Estimated by a model fitted to DFT

estimated HSE06 run on α-quartz SiO2 [P3221], nearest-neighbor pair of Sb in place of one Si atom and substitutional C on the Si sublattice (remark: shallow levels aren't counted) finished: transition level above valence band (-1/-2) = 7.51 eV
ML-estimated HSE06 run on monoclinic HfO2, lutetium on the hafnium site paired with a nitrogen atom occupying an oxygen site (remark: shallow levels aren't counted) finished: +3/+2 level, VBM-referenced = 1.52 eV
ML-predicted HSE06 run on monoclinic ZrO2, Co at an interstitial site in the first coordination shell of the N_O substitutional defect (remark: shallow levels aren't counted) finished: transition level above valence band (+8/+7) = 0.44 eV
surrogate HSE06 run on α-Al2O3, Li on Al's site next to interstitial O (remark: shallow levels aren't counted) finished: ε(-2/-4) − E_V = 5.02 eV